Estimated by a model fitted to DFT

With ML-estimated r2SCAN, we obtain for mobile interstitial Pt, q = 0 in litharge-type SnO a long-range migration barrier of 0.81 eV.

Calculations on Ga on interstitial sites [+1] in YF3 (space group Pnma) (orthorhombic) with surrogate HSE06 yield a migration barrier of 1.2 eV.

Calculations on Te(O) diffusing via V(O) carrying total charge +1 in HfO2 (polar orthorhombic) with ML-HSE06 yield a migration barrier of 2.83 eV.

Calculations on diffusing Mn interstitials carrying total charge 0 in zinc-blende ZnSe with estimated r2SCAN yield an energy barrier for diffusion (excluding formation) of 0.45 eV.

Calculations on Si migration by the vacancy mechanism in GaSb (space group F-43m) (zinc-blende, on Ga's site, paired with a vacancy of Ga, charge -2) with estimated r2SCAN yield a migration enthalpy of 1.83 eV.

Calculations on fluorine hopping via vacancies in ZnTe (space group F-43m) (zinc-blende, on Te's site, paired with a vacancy of Te, charge +3) with estimated HSE06 yield a migration enthalpy of 1.33 eV.

With ML-r2SCAN, we obtain for Mn on Ga moving with a neighbouring V_Ga, q = -3 in Ga2O3 (space group C2/m) (β-phase) a migration barrier of 2.17 eV.

With estimated r2SCAN, we obtain for substitutional Cl on the N sublattice diffusing with a N vacancy, q = +3 in AlN (space group P63mc) (wurtzite) a diffusion barrier of 4.5 eV.

With surrogate HSE06, we obtain for the Au interstitial [+1] in CaF2 (space group Fm-3m) (fluorite-type) a migration enthalpy of 1.34 eV.

Calculations on Be atom at an interstitial site carrying total charge +2 in CdTe (space group F-43m) (zinc-blende) with surrogate r2SCAN yield a migration barrier of 0.67 eV.

Calculations on the Fe_Ni–V_Ni complex in orthorhombic NiSi with surrogate r2SCAN yield an energy barrier for diffusion (excluding formation) of 2.53 eV.

With surrogate HSE06, we obtain for Fe on interstitial sites carrying total charge +2 in Y3Al5O12 (garnet) a migration barrier of 0.76 eV.